Estimated by a model fitted to DFT

film of NiSb(10-10) on Cu2GeS3(010) by ML-estimated r²SCAN+rVV10 (remark: this method failed a lab check: work of separation) => work of separation 1 J/m²
film of CrB4(001) on CdAs2(110) by ML-estimated r²SCAN+rVV10 (remark: this method failed a lab check: work of separation) => work of separation 1.55 J/m²
film of BiOBr(001) on cubic ZnS(100) by ML-estimated r²SCAN+rVV10 => work of separation 0.34 J/m²
P63/mmc Be(0001) on Cmcm YSi(010) by ML-estimated r²SCAN+rVV10 => work of separation 2.25 J/m²
film of CoPt(100) on ScB12(110) by ML-estimated r²SCAN+rVV10 => work of separation 4.77 J/m²
film of ThTe(110) on InSb(110) by ML-estimated r²SCAN+rVV10 (remark: this method failed a lab check: work of separation) => work of separation 1.08 J/m²
film of PtCoO2(01-12) on LaTe(100) by ML-estimated r²SCAN+rVV10 => work of separation 2.23 J/m²
film of Fe3Al2Si4(021) on HfN(100) by ML-estimated r²SCAN+rVV10 => work of separation 2.68 J/m²
film of ZrPtGe(100) on monoclinic Ga2O3(100) by ML-estimated r²SCAN+rVV10 (remark: this method failed a lab check: work of separation) => work of separation 2.57 J/m²
film of TiO(20-1) on LaBi(100) by ML-estimated r²SCAN+rVV10 => work of separation 1.09 J/m²
film of NiTe2(0001) on Bi2O2Se(101) by ML-estimated r²SCAN+rVV10 (remark: this method failed a lab check: work of separation) => work of separation 0.37 J/m²
film of PrH2(111) on RbTbSe2(10-14) by ML-estimated r²SCAN+rVV10 (remark: this method failed a lab check: work of separation) => work of separation 0.7 J/m²
Pm-3m ScAl3(100) on I-42d ZnSnAs2(110) by ML-estimated r²SCAN+rVV10 (remark: this method failed a lab check: work of separation) => work of separation 1.37 J/m²
film of tetragonal MoO2(101) on NdBO3(100) by ML-estimated r²SCAN+rVV10 (remark: this method failed a lab check: work of separation) => work of separation 1.6 J/m²
film of FeAl3Si2(001) on CaHBr(001) by ML-estimated r²SCAN+rVV10 (remark: this method failed a lab check: work of separation) => work of separation 0.26 J/m²
film of Ta2Si(211) on Ti5Si3(10-11) by ML-estimated r²SCAN+rVV10 => work of separation 3.99 J/m²
film of Cu2SnTe3(010) on Ni(110) by ML-estimated r²SCAN+rVV10 => work of separation 2.48 J/m²
Pm-3m Cu3Au(100) on Pm-3m RuAl(100) by ML-estimated r²SCAN+rVV10 => work of separation 4.13 J/m²
Ga(010) on Sc2Si2O7(110) (thortveitite structure) by ML-estimated r²SCAN+rVV10 (remark: this method failed a lab check: a work of adhesion's change between two substrates) => work of separation 0.55 J/m²
P63/mmc Ti2InN(10-10) on Fm-3m BaS(100) by ML-estimated r²SCAN+rVV10 (remark: this method failed a lab check: work of separation) => work of separation 0.36 J/m²
WSi-ended W5Si3(110)/Na(110) interface by ML-estimated r²SCAN+rVV10 (remark: this method has passed no lab check, and failed one on pairs that react) => work of separation 1.5 J/m²
film of TaB2(10-12) on BaGeF6(10-10) by ML-estimated r²SCAN+rVV10 (remark: this method failed a lab check: work of separation) => work of separation 0.9 J/m²
film of WTe2(001) on Ni2B(110) by ML-estimated r²SCAN+rVV10 => work of separation 1.63 J/m²
film of Au(111) on orthorhombic BaTiO3(010) by ML-estimated r²SCAN+rVV10 (remark: this method failed a lab check: work of separation) => work of separation 0.74 J/m²